InHf9TaO21 in P-1
functional: ML-r²SCANh
electronic permittivity: 4.39

tetragonal BaGe<sub>2</sub>O<sub>2</sub> in I4<sub>1</sub>/amd
functional: ML-hybrid DFT (HSE06)
electronic permittivity: 5.90

monoclinic K<sub>2</sub>O<sub>5</sub>Te<sub>2</sub> in P2<sub>1</sub>/c
functional: ML-DFT (r2SCAN)
electronic permittivity by r2SCAN: 3.32

monoclinic Hf<sub>3</sub>O<sub>15</sub>Pb<sub>5</sub>Ti<sub>2</sub> in Cm
functional: ML-r²SCANh
electronic permittivity: 5.46

cubic Cs<sub>2</sub>I<sub>6</sub>Pu in Fm-3m
functional: ML-r²SCAN+rVV10 and HSE06
electronic permittivity: 4.15

tetragonal HgNa<sub>6</sub>Te<sub>3</sub> in I4/mmm
functional: ML-r²SCAN and r²SCAN+rVV10
electronic permittivity: 5.30

monoclinic Ca<sub>3</sub>Na<sub>2</sub>Ni<sub>3</sub>O<sub>12</sub>Sb<sub>2</sub> in Pm
functional: ML-DFT (r2SCAN)
electronic permittivity by r2SCAN: 4.03

monoclinic Be<sub>2</sub>SeTe<sub>3</sub>Zn<sub>2</sub> in C2
functional: ML-hybrid DFT (HSE06)
electronic permittivity: 6.89

tetragonal O<sub>4</sub>PbSi in I-4
functional: ML-DFT (r2SCAN)
electronic permittivity by r2SCAN: 3.02

Ag2HgS2 in C2/m
functional: ML-hybrid DFT (HSE06)
electronic permittivity: 6.32

Li8Mn3Ge4O15 in P1
functional: ML-hybrid DFT (HSE06)
electronic permittivity: 2.96

Sr10Ge7WO20 in R-3
functional: ML-DFT (r2SCAN)
electronic permittivity by r2SCAN: 4.23

trigonal InLaO<sub>6</sub>Te in P-31c
functional: ML-DFT (r2SCAN)
electronic permittivity: 3.71

monoclinic AsCa<sub>2</sub>O<sub>6</sub>Sc in P2<sub>1</sub>/c
functional: ML-hybrid DFT (HSE06)
electronic permittivity: 3.78

tetragonal AlBe<sub>2</sub>LiTe<sub>4</sub> in I-42m
functional: ML-DFT (r2SCAN)
electronic permittivity: 6.39

C4H8Br2CoO2 in C2/c
functional: ML-hybrid DFT (HSE06)
electronic permittivity: 2.79

orthorhombic BaS<sub>3</sub>Si in Ibam
functional: ML-DFT (r2SCAN)
electronic permittivity: 4.28

trigonal BiGe<sub>4</sub>O<sub>15</sub>Pb<sub>2</sub>Sb in P321
functional: ML-DFT (r2SCAN)
electronic permittivity: 4.15

monoclinic AgAlK<sub>2</sub>P<sub>2</sub> in Cc
functional: ML-DFT (r2SCAN)
electronic permittivity: 6.63

monoclinic BaCaSe<sub>4</sub>Sr<sub>2</sub> in P2/m
functional: ML-r²SCAN and r²SCAN+rVV10
electronic permittivity: 4.83

monoclinic InSbSe in Pm
functional: ML-hybrid DFT (HSE06)
electronic permittivity: 7.78

NaH7Pb3O3 in C2/m
functional: ML-r²SCAN and r²SCAN+rVV10
electronic permittivity: 5.04

monoclinic S<sub>4</sub>TeTi<sub>2</sub>Tl<sub>2</sub> in C2/c
functional: ML-DFT (r2SCAN)
electronic permittivity by r2SCAN: 12.4

monoclinic C<sub>2</sub>O<sub>4</sub>Tl<sub>2</sub> in P2<sub>1</sub>/c
functional: ML-DFT (r2SCAN)
electronic permittivity by r2SCAN: 3.88